Output of a DFT surrogate for materials that may not exist (not simulated directly).

We ran ML-r²SCAN with HSE06's shift on amorphous Al82Te18 oxide (remark: a learned potential made the glass; this method failed a lab check) and found that its estimated Tauc gap energy ET is 4.36 eV.

We ran ML-r²SCAN with HSE06's shift on non-crystalline 33.1B2O3–32.4TiO2–26.8PbO–7.7Sc2O3 (mol%) (remark: a learned potential made the glass; this method failed a lab check) and found that its estimated Tauc gap energy ET is 4.03 eV.